Calculated results with some random noise added

We ran approximate HSE06 on C substituting for O paired with a S atom occupying an O site in monoclinic HfO2 [P21/c] (remark: the host may rearrange around C_O–S_O(+8); C_O–S_O(+8) may not be converged; the host may rearrange around C_O(+6); C_O(+6) may not be converged; a level of C_O–S_O may be missing) and found that its complex binding energy for total charge +8 is -1.19 eV.

When the N_P-O_P complex in zinc-blende GaP [F-43m] is calculated with approximate HSE06, the binding energy with the Fermi level at the conduction band's bottom is 0.08 eV.

We ran approximate HSE06 on interstitial H in the first coordination shell of Ga substituting for Si in c-Si and found that its binding energy (positive if they attract) (between neutral defects) is 2.81 eV.

We ran approximate HSE06 on the As-on-N substitution next to P on the N sublattice in wurtzite GaN and found that its position of the +1/0 level above the VBM is 0.48 eV.

We ran approximate HSE06 on a single Zn atom replacing Ga as a nearest neighbour of a single Cu atom replacing Ga in zinc-blende GaAs [F-43m] and found that its -2/-3 level relative to the VBM is 1.03 eV.

We ran approximate HSE06 on a complex of Hf substituting for Zr and N on the O site in monoclinic ZrO2 (remark: Hf_Zr–N_O(+5) may not be converged) and found that its binding energy (attraction positive) for Hf_Zr(0) + N_O(+5) → Hf_Zr–N_O(+5) is 0.31 eV.

We ran approximate HSE06 on a nearest-neighbor pair of a Si_Ge substitution and Si in place of one Ge atom in quartz-type GeO2 and found that its binding energy (positive if they attract) (between neutral defects) is 0.27 eV.

When a Ga vacancy beside substitutional Si on the Sb sublattice in cubic GaSb is calculated with approximate HSE06 (remark: Si_Sb–v_Ga can rearrange into a lower defect), the thermodynamic charge transition level (-1/-2) from the valence band is 0.43 eV.

When the B_C-B_C complex in C [Fd-3m] is calculated with approximate HSE06, the ε(0/-1) − E_V is 0.82 eV.

We ran approximate HSE06 on Ta on Hf's site next to Y on Hf's site in HfZrO4 [Pc] (an ordered alloy) and found that its binding energy (attraction positive) for Ta_Hf(0) + Y_Hf(-1) → Ta_Hf–Y_Hf(-1) is -0.04 eV.

We ran approximate HSE06 on zirconium in place of one aluminum atom in wurtzite AlN and found that its ε(+1/0) measured down from the conduction band edge is 1.1 eV.

We ran approximate r2SCAN on interstitially diffusing Au in the +1 charge state in YOF (rhombohedral) and found that its migration energy (within the (0 0 1) plane) is 1.96 eV.

When the Al_Si-Ti_Hf complex in hafnon, HfSiO4 is calculated with approximate HSE06, the binding energy (positive if they attract) (Al_Si(+1) + Ti_Hf(+1) → Al_Si–Ti_Hf(+2)) is 0.67 eV.

We ran approximate HSE06 on Sn on In's site next to a vacancy of P in zinc-blende InP and found that its stabilization energy of the pair in Sn_In(+1) + v_P(+1) → Sn_In–v_P(+2) is -0.01 eV.

We ran approximate HSE06 on Mg occupying one Ti site in the first coordination shell of a vacancy left by a missing O atom in tetragonal SrTiO3 [I4/mcm] (remark: sensitive to the host's soft mode; the perfect host can distort, which the reference lacks; the host may rearrange around Mg_Ti–v_O(+2)) and found that its +2/0 level, VBM-referenced is 1.02 eV.

We ran approximate HSE06 on the P_C-C_i pair in 4H-SiC [P63mc] and found that its energy gain upon P_C(+1) + C_i(-2) → P_C–C_i(-1) is 0.99 eV.

When substitutional F on the O site as a nearest neighbour of the Na_Zn substitutional defect in wurtzite ZnO is calculated with approximate HSE06 (remark: a level of Na_Zn may be missing), the binding energy (positive if they attract) (Fermi level at the valence band's top) is 0.84 eV.

When Zr substituting for Al immediately neighbouring substitutional Zr on the Al site in alpha-Al2O3 is calculated with approximate HSE06, the binding energy (positive if they attract) (Zr_Al(0) + Zr_Al(+1) → Zr_Al–Zr_Al(+1)) is 1.05 eV.

We ran approximate HSE06 on the Zr_Sc-V_Sc pair in cubic Sc2O3 [Ia-3] (remark: at or just beyond a band edge in HSE06) and found that its -2/-4 transition level relative to the CBM (downward) is -0.09 eV.

When an empty O lattice site next to substitutional F on the O site in periclase (MgO) is calculated with approximate HSE06, the Fermi-level-dependent binding energy at the valence band's top is -0.81 eV.

We ran approximate HSE06 on the N_S-O_S complex in bulk 2H-MoS2 and found that its binding energy (positive if they attract) (N_S(-1) + O_S(0) → N_S–O_S(-1)) is 0.17 eV.

We ran approximate r2SCAN on the Si interstitial [+2] in InGaAs2 [P-4m2] (ordered zinc-blende) and found that its energy barrier for diffusion (excluding formation) (within the (0 0 1) plane) is 0.88 eV.

We ran approximate HSE06 on a V_Zn vacancy next to interstitial H in zinc-blende ZnS [F-43m] (remark: the host may rearrange around v_Zn–H_i(+1)) and found that its +1/-1 ionization level above the VBM is 0.47 eV.

When the nearest-neighbour configuration of N substituting for O and substitutional N on the O site in β-Ga2O3 is calculated with approximate HSE06, the equilibrium binding energy at mid-gap is 2.22 eV.

We ran approximate HSE06 on F occupying one O site paired with F on the O sublattice at nearest-neighbour distance in α-quartz SiO2 [P3221] and found that its 0/-2 level relative to the VBM is 6.96 eV.

We ran approximate HSE06 on N substituting for B beside Mg substituting for B in h-BN and found that its association energy for Mg_B(-1) + N_B(0) → Mg_B–N_B(-1) is 1.12 eV.

We ran approximate r2SCAN on In_i^+3 in ZnSe (zinc-blende) and found that its migration enthalpy (in all three dimensions) is 1.77 eV.

When N on O's site next to Zr on La's site in hexagonal La2O3 [P-3m1] is calculated with approximate HSE06 (remark: the host may rearrange around N_O–Zr_La(+5); N_O–Zr_La(+5) may not be converged), the ε(+5/+3) − E_V is 2.15 eV.